Output of a DFT surrogate for known or invented materials (not simulated directly):

With ML-r2SCAN+U, we obtain for C9H10CoO9 (P-1) an energy of the lowest non-ferromagnetic order relative to the ferromagnetic state of -3 meV per magnetic atom.
Calculations on ErCrCoGe2 (P4/nmm) with ML-PBEsol (remark: 4f moments left out) yield an energy of the lowest non-ferromagnetic order relative to the ferromagnetic state of -30 meV per magnetic atom.
Calculations on ZrNb3Co8Si4 (Fmm2) with ML-r²SCAN yield an energy of the lowest non-ferromagnetic order relative to the ferromagnetic state of -2 meV per magnetic atom.
Calculations on Al2GaCo2NiMo6 (Imm2) with ML-r²SCAN yield an energy of the lowest non-ferromagnetic order relative to the ferromagnetic state of -5 meV per magnetic atom.
Calculations on calcium-ferrite-type CaV2O4 with ML-r²SCAN yield an energy of the lowest non-ferromagnetic order relative to the ferromagnetic state of -21 meV per magnetic atom.
Calculations on Ni2Tm2O5 (P-1) with ML-r2SCAN+U (remark: 4f moments left out) yield an energy of the lowest non-ferromagnetic order relative to the ferromagnetic state of -49 meV per magnetic atom.
Calculations on Zr3Cu2Tl2 (Cmmm) with ML-r²SCAN yield an energy of the lowest non-ferromagnetic order relative to the ferromagnetic state of -3 meV per magnetic atom.
With ML-r²SCAN, we obtain for CrRh6Au (I4/m) an energy of the lowest non-ferromagnetic order relative to the ferromagnetic state of -5 meV per magnetic atom.